Values estimated by a neural network for materials that may not exist (not simulated directly)

Within ML-r2SCAN+rVV10, a Sb2Tm(0001) slab (space group P6/mmm) is found to have a surface formation energy of 0.61 J m-2.

Within ML-r2SCAN+rVV10, a Fe2Te2Ti5(001) slab (space group Cmcm) is found to have a surface formation energy of 1.02 J m-2.